Machine-learning estimates, not calculations

According to ML-estimated r2SCAN+rVV10, wurtzite-derived Mg₂PN₃(100) on rhombohedral MgB₉N(0001) has an interfacial work of separation of 1.44 J/m^2.
At the ML-estimated r2SCAN+rVV10 level, ZrSi2-type HfGe₂(010) on pyrochlore La₂Zr₂O₇(110) (remark: this method failed a lab check: work of separation) shows an interfacial work of separation of 1.59 J/m^2.
At the ML-estimated r2SCAN+rVV10 level, hexagonal Zr(101̄0) on hexagonal C(0001) shows an interfacial work of separation of 1.06 J/m^2.
According to ML-estimated r2SCAN+rVV10, cubic PtP₂(100) on tetragonal SrHCl(001) has an interfacial work of separation of 0.58 J/m^2.
According to ML-estimated r2SCAN+rVV10, rhombohedral Ga₂O₃(011̄2) on rhombohedral MnTiO₃(011̄2) has an interfacial work of separation of 3.01 J/m^2.
At the ML-estimated r2SCAN+rVV10 level, orthorhombic Pd₃Te₂(010) on cubic FeCo(110) shows an interfacial work of separation of 2.77 J/m^2.
According to ML-estimated r2SCAN+rVV10, orthorhombic V₂B₃(010) on rhombohedral Ge₄As₂Te₇(0001) (remark: this method failed a lab check: work of separation) has an interfacial work of separation of 2.35 J/m^2.
According to ML-estimated r2SCAN+rVV10, rhombohedral B₁₃C₂(011̄5) on rhombohedral PdCoO₂(011̄2) has an interfacial work of separation of 3.1 J/m^2.
At the ML-estimated r2SCAN+rVV10 level, cubic ZrIr₃(100) on cubic CoSi₂(110) shows an interfacial work of separation of 5.01 J/m^2.
According to ML-estimated r2SCAN+rVV10, hexagonal Hf₅Si₃(0001) on body-centered tetragonal In(101) has an interfacial work of separation of 2.48 J/m^2.
At the ML-estimated r2SCAN+rVV10 level, rhombohedral MgB₉N(0001) on cubic Li₃Sb(111) shows an interfacial work of separation of 0.84 J/m^2.
At the ML-estimated r2SCAN+rVV10 level, P63mc InN(10-10) on C2/m AlNbO4(20-1) shows an interfacial work of separation of 0.79 J/m^2.
According to ML-estimated r2SCAN+rVV10, P4/mmm MnIr(110) on P4/mmm TiAlN2(110) [rock salt (100)] has an interfacial work of separation of 2.66 J/m^2.
According to ML-estimated r2SCAN+rVV10, Ag(001) on top of rhombohedral perovskite-structured LaAlO₃(101̄4) (remark: this method failed a lab check: a work of adhesion's change between two substrates) has an interfacial work of separation of 0.81 J/m^2.
At the ML-estimated r2SCAN+rVV10 level, Pmmn TaNi3(001) on P42/ncm AuBr(001) (remark: this method failed a lab check: work of separation) shows an interfacial work of separation of 0.91 J/m^2.
At the ML-estimated r2SCAN+rVV10 level, C15 MgCu₂(110) on cubic CsBr(110) (remark: this method failed a lab check: work of separation) shows an interfacial work of separation of 0.51 J/m^2.